amorphous Ge7Si7S86 | ML-r2SCAN+rVV10 (remark: a learned potential made the glass) | formation energy E_f: -0.14 eV/atom
amorphous Zr83Al9Si8 oxide | ML-r2SCAN+rVV10 (remark: a learned potential made the glass) | formation energy E_f: -3.57 eV/atom